Values estimated by a neural network for real and hypothetical materials (not first-principles results)

formula; theory; remark; metal gate effective work function [eV]
Ru3Pt/a-ZrO2 stack; ML-r2SCAN; "a learned potential made the glass; this method failed a lab check"; 4.65
Y3Ru/a-Al2O3 stack; ML-r2SCAN; "a learned potential made the glass; this method failed a lab check"; 3.36
WSn/a-SiO2 stack; ML-r2SCAN; "a learned potential made the glass; this method failed a lab check"; 4.35
Re3Zr on amorphous HfO2; ML-r2SCAN; "a learned potential made the glass; this method failed a lab check"; 3.73
crystalline Au3Mo/a-Al2O3 stack, interfacial oxygen 2 nm⁻²; ML-r2SCAN; "a learned potential made the glass; this method failed a lab check"; 5.40
NbFe/a-Al2O3 stack; ML-r2SCAN; "a learned potential made the glass; this method failed a lab check"; 3.86
crystalline Zr3Ta/a-HfO2 stack; ML-r2SCAN; "a learned potential made the glass; this method failed a lab check"; 3.60
crystalline MgRe/a-HfO2 stack, interfacial oxygen 2 nm⁻²; ML-r2SCAN; "a learned potential made the glass; this method failed a lab check"; 3.60